These calculated values have been blurred a little, so none is exact

According to approximate hybrid DFT (HSE06), the complex formed by a substitutional Ti impurity at the Al site and a substitutional La impurity at the Al site (Ti_Al–La_Al) in α-aluminium oxide has a binding energy E_b (La_Al^{1+} + Ti_Al^{1+} → (La_Al–Ti_Al)^{2+}, energy released on pairing) of 0.15 eV.
According to approximate hybrid DFT (HSE06), the complex formed by a substitutional Y impurity at the Ge site and a substitutional Al impurity at the Ge site (Y_Ge–Al_Ge) in alpha-quartz germanium oxide (remark: Al_Ge–Y_Ge can rearrange into a lower defect) has a (1-/2-) double acceptor level below the conduction band of 2.24 eV.
At the approximate hybrid DFT (HSE06) level, Li on Al's site next to interstitial H in wurtzite AlN in P63mc shows a binding energy E_b (Li_Al^{2-} + H_i^{1+} → (Li_Al–H_i)^{1-}, energy released on pairing) of 2.7 eV.
At the approximate hybrid DFT (HSE06) level, Si on Zr's site next to interstitial H in monoclinic ZrO2 in P21/c shows a binding energy E_b (Fermi level in the middle of the gap, energy released on pairing) of 0.64 eV.
According to approximate hybrid DFT (HSE06), C on N's site next to interstitial F in wurtzite GaN in P63mc (remark: C_N–F_i can rearrange into a lower defect; F_i can rearrange into a lower defect) has a binding energy E_b (C_N^{0} + F_i^{0} → (C_N–F_i)^{0}, energy released on pairing) of 2.22 eV.
According to approximate hybrid DFT (HSE06), B on Si's site next to interstitial F in zinc-blende SiGe in F-43m (an ordered alloy) (remark: B_Si–F_i(0) can rearrange into a lower defect; B_Si–F_i can rearrange into a lower defect; B_Si(-1) can rearrange into a lower defect; F_i(+1) can rearrange into a lower defect; F_i can rearrange into a lower defect) has a binding energy E_b (Fermi level at the valence band maximum, energy released on pairing) of 0.39 eV.
At the approximate hybrid DFT (HSE06) level, Si on In's site next to interstitial O in bixbyite In2O3 in Ia-3 shows a (3+/2+) triple donor level above the valence band of 0.16 eV.
At the approximate hybrid DFT (HSE06) level, the complex formed by the H interstitial and a substitutional Be impurity at the B site (H_i–Be_B) in cubic boron monoarsenide shows a (0/2-) transition level above the valence band of 1.32 eV.
At the approximate hybrid DFT (HSE06) level, the complex formed by interstitial O and a substitutional Si impurity at the Hf site (O_i–Si_Hf) in monoclinic ordered Hf0.5Zr0.5O2 in Pc (alloy with ordered site occupancy) shows a (2+/0) transition level above the valence band of 1.21 eV.
According to approximate hybrid DFT (HSE06), the complex formed by interstitial O and a substitutional Si impurity at the Ga site (O_i–Si_Ga) in beta-gallia in C2/m has a (1+/1-) transition level above the valence band of 2.31 eV.
At the approximate hybrid DFT (HSE06) level, In on Sn's site next to In on Sn's site in rutile SnO2 in P42/mnm shows a (1-/2-) double acceptor level below the conduction band of 1.85 eV.
According to approximate hybrid DFT (HSE06), Ag on Zn's site next to Mg on Zn's site in wurtzite ZnO in P63mc has a binding energy E_b (Ag_Zn^{1-} + Mg_Zn^{0} → (Ag_Zn–Mg_Zn)^{1-}, energy released on pairing) of 0.18 eV.
According to approximate hybrid DFT (HSE06), the complex formed by the F interstitial and substitutional C (F_i–C_Si) in diamond cubic elemental silicon in Fd-3m has a (1+/1-) transition level above the valence band of 1.21 eV.
At the approximate hybrid DFT (HSE06) level, the complex formed by the O interstitial and interstitial C (O_i–C_i) in 4H-carborundum shows a (0/1-) acceptor level above the valence band of 3 eV.
According to approximate hybrid DFT (HSE06), the complex formed by interstitial C and substitutional S (C_i–S_C) in cubic diamond (carbon) has a (2+/1+) double donor level below the conduction band of 4.83 eV.
According to approximate hybrid DFT (HSE06), the complex formed by a substitutional Sn impurity at the Ga site and a substitutional N impurity at the As site (Sn_Ga–N_As) in zincblende gallium(III) arsenide in F-43m has a (1+/0) donor level below the conduction band of 0.49 eV.
At the approximate hybrid DFT (HSE06) level, the complex formed by a N-site vacancy and a substitutional B impurity at the Si site (V_N–B_Si) in sinoite (disilicon dinitride oxide) (remark: B_Si–v_N can rearrange into a lower defect; v_N(0) can rearrange into a lower defect; v_N can rearrange into a lower defect) shows a binding energy E_b (neutral pair from neutral constituents, energy released on pairing) of 4.79 eV.
According to approximate hybrid DFT (HSE06), an O-site vacancy (V_O) in m-hafnium dioxide has a (1+/0) donor level below the conduction band of 1.88 eV.
At the approximate hybrid DFT (HSE06) level, the complex formed by a substitutional N impurity at the Se site and a substitutional Li impurity at the Zn site (N_Se–Li_Zn) in zincblende zinc(II) selenide in F-43m shows a binding energy E_b (neutral pair from neutral constituents, energy released on pairing) of -0.1 eV.
According to approximate hybrid DFT (HSE06), the complex formed by an Al-site vacancy and a substitutional F impurity at the O site (V_Al–F_O) in rhombohedral lanthanum aluminum oxide in R-3c (remark: the host may rearrange around F_O–v_Al(+2); the host may rearrange around F_O–v_Al(+1)) has a (2+/1+) double donor level above the valence band of 0.43 eV.
According to approximate hybrid DFT (HSE06), C on S's site next to interstitial H in 2H-WS2 in P63/mmc has a binding energy E_b (C_S^{1-} + H_i^{0} → (C_S–H_i)^{1-}, energy released on pairing) of 4.29 eV.
At the approximate DFT (r2SCAN) level, diffusion of interstitial Ni in zincblende indium(III) phosphide (singly positive, unpaired electrons: 1) shows a 3D migration barrier of 0.51 eV.
At the approximate DFT (r2SCAN) level, diffusion of interstitial Be in zincblende aluminium arsenide (doubly positive) shows a 3D migration barrier of 0.5 eV.
According to approximate hybrid DFT (HSE06), vacancy-assisted diffusion of substitutional Al on Ga sites in zincblende gallium(III) antimonide (triply negative) has a 3D migration barrier of 2.16 eV.